ML-DFT (r2SCAN) gives a film of largely disordered Tl on a-HfO2 (remark: a learned potential made the glass; this method failed a lab check) an effective work function of 3.89 eV.
ML-r²SCAN with HSE06's shift predicts that amorphous Si88Ba7La5 oxynitride with 16% N (remark: a learned potential made the glass; this method failed a lab check) has a predicted Tauc optical gap of 5.72 eV.
ML-HSE06 with spin–orbit coupling predicts that GaN/In0.125Al0.3125Ga0.5625N, coherently strained to (10−10)-oriented ZnO (remark: this method failed a lab check) has a conduction band offset ΔEc (positive if lower in GaN) of 0.01 eV.
ML-DFT (r2SCAN) predicts that the PtSn2/Si (001) metal-semiconductor junction, with interfacial Se has a specific interfacial energy of 0.59 J m⁻².